Formula; Symmetry; Method; Energy width ΔE of the hyperbolic window [eV]
Cu1 Sr1 Zn1; C2/m; ML-r2SCAN; 0.00